Approximate values from a learned model for real and hypothetical materials (not simulated directly).

- CeNiGeH in Pnma, orthorhombic, H interstitial migration, path: the easiest: ML-r²SCAN on a learned potential's paths migration barrier 0.37 eV
- LiBTeO5 in P21/c, monoclinic, Li vacancy hopping, ion charge: 1, path: the easiest: ML-HSE06 on a learned potential's paths migration barrier 1.10 eV
- Mg3Si2GeAs4P2 in Amm2, Mg migration by the vacancy mechanism, charge: 2, path: the easiest: ML-HSE06 on a learned potential's paths migration barrier 0.68 eV
- ordered AlSb0.5P0.5 in P-4m2, tetragonal, P vacancy hopping, path: the easiest: ML-r²SCAN on a learned potential's paths migration barrier 2.02 eV
- Ni2CoMoO6 in Pc, monoclinic, Ni vacancy hopping, ion charge: 2, path: the easiest: ML-r²SCAN+U on a learned potential's paths migration barrier 1.52 eV
- MgGe2S2 in P-3m1, Mg migration by the interstitial mechanism, charge: 1, path: the easiest: ML-HSE06 on a learned potential's paths migration barrier 0.67 eV
- Ti10Hg7N6 in P63/mmc, hexagonal, N vacancy hopping, path: the easiest: ML-r²SCAN on a learned potential's paths migration barrier 2.73 eV
- GaNbO4 in C2/m, monoclinic, Ga vacancy hopping, ion charge: 3, path: the easiest: ML-r²SCAN on a learned potential's paths migration barrier 1.56 eV
- YSc2GaGe3H2 in P63/mmc, hexagonal, Y interstitial migration, path: the easiest: ML-r²SCAN on a learned potential's paths migration barrier 1.38 eV
- Ac2Pt3SO8 in P-3m1, O migration by the vacancy mechanism, charge: -2, path: the easiest: ML-r²SCAN on a learned potential's paths migration barrier 1.20 eV
- YB4TePt3 in P42/nmc, tetragonal, B vacancy hopping, path: the easiest: ML-r²SCAN on a learned potential's paths migration barrier 1.52 eV
- RuIrO3 in P21/c, O migration by the vacancy mechanism, path: the easiest: ML-r²SCAN on a learned potential's paths migration barrier 2.40 eV
- double perovskite Ba2ZnMoO6, O vacancy hopping, ion charge: -2, path: the easiest: ML-r²SCAN+U on a learned potential's paths migration barrier 1.00 eV
- Cu2HgSiOS3 in Cm, monoclinic, Cu interstitial migration, ion charge: 1, path: the easiest: ML-HSE06 on a learned potential's paths migration barrier 0.16 eV
- SnZrO3 in Amm2, orthorhombic, O vacancy hopping, ion charge: -2, path: the easiest: ML-r²SCAN on a learned potential's paths migration barrier 0.60 eV
- Ba3Zr2Ga5 in Immm, orthorhombic, Ga vacancy hopping, path: the easiest: ML-r²SCAN on a learned potential's paths migration barrier 1.13 eV
- YIr4Ge6 in I-42m, tetragonal, Ir vacancy hopping, path: the easiest: ML-r²SCAN on a learned potential's paths migration barrier 2.71 eV
- SrZnSe2 in P-4m2, tetragonal, Sr interstitial migration, ion charge: 2, path: the easiest: ML-HSE06 on a learned potential's paths migration barrier 0.44 eV
- LaMn5 in P6/mmm, hexagonal, Mn vacancy hopping, path: the easiest: ML-r²SCAN on a learned potential's paths migration barrier 0.65 eV
- Y2Se4O11 in C2/c, monoclinic, Y vacancy hopping, ion charge: 3, path: the easiest: ML-HSE06 on a learned potential's paths migration barrier 2.01 eV
- CuScSnSe3 in P21/m, monoclinic, Sc interstitial migration, ion charge: 1, path: the easiest: ML-r²SCAN on a learned potential's paths migration barrier 1.25 eV
- Cs2Cd3S6 in C2/c, monoclinic, Cd interstitial migration, ion charge: 3, path: the easiest: ML-HSE06 on a learned potential's paths migration barrier 0.50 eV
- Sc4Sn5 in Pbam, Sc migration by the vacancy mechanism, path: the easiest: ML-r²SCAN on a learned potential's paths migration barrier 1.31 eV
- OsO3 in P21/c, monoclinic, O vacancy hopping, path: the easiest: ML-r²SCAN on a learned potential's paths migration barrier 1.28 eV